Estimated by a model fitted to DFT

Q: What does estimated hybrid DFT (HSE06) give for Si on O's site next to interstitial N in alpha-Al2O3 [R-3c]?
A: The binding energy (positive if they attract) (Fermi level at the valence band's top) is -2.11 eV.